Crystal & Space group & Case & Theory & Remark & (0/-) CTL above the VBM [eV] \\
\hline
ZrI2 (zirconium diiodide) & P21/m, #11 & oxygen at the iodine position & ML-HSE06 hybrid DFT & further charges may be stable & 0.54 \\
Cd4Te3Se & P-43m, #215 & lithium at the cadmium position & ML-HSE06 hybrid DFT & further charges may be stable & 0.06 \\